Approximate values from a learned model (not calculations):

non-crystalline Ge$_{0.13}$As$_{0.16}$Sb$_{0.18}$Se$_{0.53}$ was studied in ML-r2SCAN+rVV10 (remark: a learned potential made the glass), where its formation energy per atom equals -0.1 eV/atom.
Within ML-r2SCAN+rVV10, non-crystalline Zr₂₆.₅Sc₇.₉Hf₅.₁O₃₀.₈N₂₉.₆ (remark: a learned potential made the glass) is found to have a formation energy per atom of -2.7 eV/atom.
a-W$_{0.67}$Ti$_{0.05}$B$_{0.28}$ was studied in ML-r2SCAN meta-GGA (remark: a learned potential made the glass), where its formation energy per atom equals 0.1 eV/atom.
Within ML-r2SCAN+rVV10, amorphous Hf53Te19Se28 (remark: a learned potential made the glass) is found to have a formation energy per atom of -0.9 eV/atom.
non-crystalline C-Si-H (13 at.% Si and 12 at.% H, balance C, mass density 2.290 g cm⁻³) was studied in ML-r2SCAN+rVV10 (remark: a learned potential made the glass), where its formation energy per atom equals 0.4 eV/atom.
Within ML-r2SCAN+rVV10, non-crystalline Ni$_{0.59}$C$_{0.41}$ (mass density 2.236 g cm⁻³) (remark: a learned potential made the glass) is found to have a formation energy per atom of 0.4 eV/atom.
amorphous Hf54Te29Ta11Ti6 oxide was studied in ML-r2SCAN+rVV10 (remark: a learned potential made the glass), where its formation energy per atom equals -2.9 eV/atom.
Within ML-r2SCAN meta-GGA, a-Co$_{0.48}$Fe$_{0.35}$Ta$_{0.17}$ (remark: a learned potential made the glass) is found to have a formation energy per atom of 0.1 eV/atom.
amorphous Zr61W39 oxide was studied in ML-r2SCAN+rVV10 (remark: a learned potential made the glass), where its formation energy per atom equals -3.0 eV/atom.
Within ML-r2SCAN+rVV10, non-crystalline Ti$_{0.39}$Zr$_{0.36}$Nb$_{0.16}$Si$_{0.09}$O$_{2.08}$ (remark: a learned potential made the glass) is found to have a formation energy per atom of -3.3 eV/atom.
non-crystalline Mg$_{0.47}$La$_{0.32}$Al$_{0.21}$O$_{1.265}$ was studied in ML-r2SCAN+rVV10 (remark: a learned potential made the glass), where its formation energy per atom equals -3.2 eV/atom.
non-crystalline As$_{0.09}$Sb$_{0.18}$S$_{0.73}$ was studied in ML-r2SCAN+rVV10 (remark: a learned potential made the glass), where its formation energy per atom equals 0.0 eV/atom.
non-crystalline AlHfZrO$_x$N$_y$ (Al:Hf:Zr = 43:29:28, O:N = 88:12) was studied in ML-r2SCAN+rVV10 (remark: a learned potential made the glass), where its formation energy per atom equals -3.2 eV/atom.
Within ML-r2SCAN+rVV10, non-crystalline LuSiO$_x$N$_y$ (Lu:Si = 61:39, O:N = 81:19) (remark: a learned potential made the glass) is found to have a formation energy per atom of -3.1 eV/atom.
a-Co$_{0.34}$Fe$_{0.28}$Al$_{0.09}$B$_{0.29}$ was studied in ML-r2SCAN meta-GGA (remark: a learned potential made the glass), where its formation energy per atom equals -0.1 eV/atom.
Within ML-r2SCAN+rVV10, amorphous In53Sn21Ti14Zn12 oxide (remark: a learned potential made the glass) is found to have a formation energy per atom of -2.0 eV/atom.
Within ML-r2SCAN+rVV10, non-crystalline C-Si-H (31 at.% Si and 30 at.% H, balance C, mass density 1.773 g cm⁻³) (remark: a learned potential made the glass) is found to have a formation energy per atom of 0.1 eV/atom.
Within ML-r2SCAN+rVV10, non-crystalline SiZrAlO$_x$N$_y$ (Si:Zr:Al = 43:34:23, O:N = 78:22) (remark: a learned potential made the glass) is found to have a formation energy per atom of -2.8 eV/atom.
a-Co$_{0.6}$Au$_{0.22}$P$_{0.18}$ was studied in ML-r2SCAN meta-GGA (remark: a learned potential made the glass), where its formation energy per atom equals 0.0 eV/atom.
Within ML-r2SCAN+rVV10, amorphous Si73Na18C9 oxide (remark: a learned potential made the glass) is found to have a formation energy per atom of -2.8 eV/atom.
Within ML-r2SCAN+rVV10, non-crystalline Ti$_{0.24}$Te$_{0.35}$S$_{0.41}$ (remark: a learned potential made the glass) is found to have a formation energy per atom of -0.7 eV/atom.
Within ML-r2SCAN meta-GGA, amorphous Fe60B14P23Zr3 (remark: a learned potential made the glass) is found to have a formation energy per atom of -0.2 eV/atom.
non-crystalline Zn$_{0.73}$Ta$_{0.27}$O$_{1.405}$ was studied in ML-r2SCAN+rVV10 (remark: a learned potential made the glass), where its formation energy per atom equals -2.2 eV/atom.
Within ML-r2SCAN+rVV10, non-crystalline Zn₂₀.₃Al₁₄.₁In₉.₇O₅₅.₉ (remark: a learned potential made the glass) is found to have a formation energy per atom of -2.2 eV/atom.